A fitted model's guesses for possibly hypothetical materials (not simulated directly)

Task: estimate the ML-r2SCAN+rVV10 result for Al32Zn4.9La4.1O59 glass (remark: a learned potential made the glass).
Answer: energy of formation -3.14 eV/atom

Q: What does ML-r2SCAN+rVV10 give for C:H glass (76 at.% C and 24 at.% H, density 2.822 g/cm³) (remark: a learned potential made the glass)?
A: The energy of formation is 0.42 eV/atom.

Task: estimate the ML-r2SCAN+rVV10 result for Si26.7Al5.8Li3.6O63.9 glass (remark: a learned potential made the glass).
Answer: energy of formation -2.97 eV/atom

Q: What does ML-r2SCAN+rVV10 give for La28.4Zr5.3K4.1Al2.8O59.4 glass (remark: a learned potential made the glass)?
A: The energy of formation is -3.56 eV/atom.